README: all listed values are machine-learned estimates of what the stated method would give and should not be cited as calculations or measurements. Some random noise has been added.

Applied to Sb on the Si sublattice at the interface of amorphous Y0.9Hf0.1O1.55 on SiGe3(001) (remark: an idealized interface; a learned potential made the glass), estimated r2SCAN gives the interface segregation energy as about -0.8 eV.
System: the Na interstitial located at the Si(001)/amorphous Al0.6Ti0.4O1.7 boundary (remark: an idealized interface; a learned potential made the glass); functional: estimated r2SCAN; interfacial segregation energy (energy at the preferred interface site, taking the semiconductor interior as zero): -3.78 eV.
The segregation energy (dopant energy at the best interface site minus that inside the semiconductor) that estimated r2SCAN assigns to a single Zr interstitial at the interface of Si(111) with an overlayer of CuZn (remark: an idealized interface) is -1.61 eV.
The relaxed work of separation (impurity left on the energetically preferred surface) obtained with estimated r2SCAN for Mo(110) deposited over O at an areal density of 7.2 nm^-2 on aluminium diboride-type ScB2(10-11) (remark: not checked against measurements) is 1.73 J/m².
With the estimated HSE06 functional, the neutral-state binding energy for the V_O defect with the Cd-on-Zr substitution as its nearest neighbour in Hf0.5Zr0.5O2 in hafnia's polar orthorhombic form, with Hf and Zr in alternate (001) planes works out to 5.8 eV.
Within estimated HSE06, the binding energy (separated minus paired, all defects neutral) for a defect pair in SiGe, ordered as zinc blende (the real alloy is random) with Au on the Ge sublattice next to W at a site normally held by Ge comes to 0.2 eV.
System: the Nb(110)/niobium monoxide-type NbO(110) interface after the addition of 1.0e15 atoms/cm² of S (remark: this method has passed no lab check, and failed one on pairs that react); functional: estimated r2SCAN+rVV10; relaxed work of separation (cost per unit area of detaching the film, with the impurity on the more favourable face): 2.3 J/m2.
The entry for one Co atom in an interstitial position at the plane of contact between BaGe6 and Si(001) (remark: an idealized interface) records the estimated r2SCAN segregation energy as -1.29 eV.
The estimated HSE06 value of the pairwise binding energy for a pair of adjacent defects in In0.5Ga0.5As, with In and Ga in alternate (001) planes (the real alloy is mostly random) comprising the Li interstitial and the As vacancy (remark: all defects neutral) is 0.5 eV.
Using estimated r2SCAN, we find that the dopant segregation energy for Se substituting for Si where ScPt meets Si(111) (remark: an idealized interface) is about -1.36 eV.
The entry for Os(0001)/BeO(11-20) (wurtzite structure) with S at 13.5 atoms per nm² between film and substrate (remark: not checked against measurements) records the estimated r2SCAN impurity-modified work of separation as 0.14 J/m².
According to estimated r2SCAN, the separation energy per unit area (after relaxation, impurity kept on the side that minimizes the energy) for ZrN(110) (rock salt structure) covered first with 3.4e14 atoms/cm² of Ti and then with Cu(111) (remark: not checked against measurements) equals about 2.1 J/m2.
With the estimated r2SCAN functional, the interface segregation energy (lowest-energy interface site minus semiconductor bulk site) for Mg on Si(110) with the N_Si substitutional defect at the interface (remark: an idealized interface) works out to -2.63 eV.
The pairing energy (isolated neutral defects minus neutral pair, positive if bound) obtained with estimated HSE06 for germanium with Ti substituting for Ge sitting right next to an extra Hf atom between lattice sites is about 1.70 eV.
In estimated HSE06, the binding energy (neutral pair relative to its separate neutral parts, positive if bound) associated with an empty O lattice site directly beside Na on the Ti sublattice in tetragonal SrTiO3 is about 5.4 eV.
